Rough figures, taken from calculations and perturbed at random.

We consider tetragonal Zr$_3$GeO$_8$(001) grown on cubic MnS(100), for which the approximate r2SCAN+rVV10 with HSE06 band edges valence offset (film less substrate) is about -3.41 eV.
Method: approximate HSE; property: migration barrier (within the (1 0 0) plane); structure: Cu migration by the interstitial mechanism in ZrO2 (P21/c, monoclinic, charge +1); value: about 1.9 eV.
For the binding energy (positive if they attract) (between neutral defects) for Al on Si's site next to B on C's site in 4H-SiC (P63mc), the approximate HSE value is about 0.62 eV.
Using approximate r²SCAN, we find that the migration barrier (in all three dimensions) for migration of the carbon interstitial in zinc blende GaAs (q=0, unpaired electrons: 2) (remark: The search reached its limit of time before it had tried every likely hop, so a lower path is likelier than usual; If the spin changes on the way, to 0 unpaired electrons, the barrier in r2SCAN could be as low as 0.86 eV; If the spin changes on the way, to 0 unpaired electrons, the barrier in HSE06 could be as low as 0.87 eV) is about 1.1 eV.
This section concerns a Σ5(310) grain boundary in molybdenum with sulfur atoms occupying interstices 1 and 3, whose segregation energy per defect in approximate r²SCAN is about -2.98 eV.
For F on O's site next to a vacancy of Ti in anatase TiO2 (I41/amd), the lowest energy found relative to the nearest pair (charge -3, 4.27 Å apart) at the approximate r²SCAN level of theory is about 0.25 eV.
Applied to the V/Si(110) metal-semiconductor junction, approximate r2SCAN with HSE06 band edges gives the electron barrier as about -0.2 eV.
The approximate r²SCAN result for the segregation energy (from the interior of Si0.5Ge0.5) of Tl_Ge or Tl_Si at the Si$_{0.5}$Ge$_{0.5}$/Ge(001) heterointerface (0.78×10¹⁴/cm²) (remark: the alloy is an ordered stand-in) is -0.11 eV.
For the metastable transition level above valence band (+5/+4) for N on O's site next to S on O's site in monoclinic HfO2 (P21/c) (remark: N_O–S_O(+5) may not be converged; a level of N_O–S_O may be missing), the approximate HSE value is 1.91 eV.
Result for a-Ti$_{0.50}$Si$_{0.50}$/Si interface model 26 with B_Si in plane 3 (site 2, 4 Si in the first shell), approximate r2SCAN (Ansatz, unrelaxed, k points: 4) level, segregation energy from the bulk: -1.27 eV.
This section concerns the β-(Al$_{0.125}$Ga$_{0.875}$)$_2$O$_3$/β-AlIn$_{0.5}$Ga$_{0.5}$O$_3$ heterojunction, coherently strained to (001)-oriented β-Ga$_2$O$_3$ (remark: this method failed a lab check: barrier for holes), whose hole barrier from the first layer into the second in approximate dielectric-dependent hybrid + SOC is -0.10 eV.
Entry for lithium incorporated on the zinc sublattice next to silver incorporated on the zinc sublattice in wurtzite ZnO (remark: Li_Zn probably holds its hole too weakly here): approximate HSE binding energy (positive if they attract) (Ag_Zn(0) + Li_Zn(-1) → Ag_Zn–Li_Zn(-1)) = -0.14 eV.
Approximate HSE binding energy (positive if they attract) (Fermi level at mid-gap) for silicon incorporated on the hafnium sublattice next to magnesium incorporated on the hafnium sublattice in ferroelectric orthorhombic HfO$_2$: about 0.5 eV.
According to approximate r2SCAN+rVV10, the unrelaxed work of separation for 1L-PtSe$_2$ contacted by Os(0001) equals 1.53 J/m².
The binding energy (positive if they attract) (Fermi level at the conduction band's bottom) for C on Si's site next to a vacancy of O in alpha-quartz SiO2 (P3221) (remark: some electrons of C_Si–v_O(-3) may be the host's own; C_Si–v_O(-3) may not be converged; some electrons of C_Si(-2) may be the host's own; the host may rearrange around C_Si(-2)), according to approximate HSE, is about 1.8 eV.
The approximate HSE segregation energy (from the interior of In0.5Ga0.5As) for In$_{0.5}$Al$_{0.5}$As on (001) In$_{0.5}$Ga$_{0.5}$As with Te substitution for As at the interface (1.44×10¹⁴/cm²) is about 0.0 eV.
The table lists the approximate HSE partition energy (inside Ge less inside Si) for the Ge/Si(111) heterojunction with F incorporated interstitially at the interface (1.95×10¹⁴/cm²) (remark: another sort of site lies lower) as 0.2 eV.
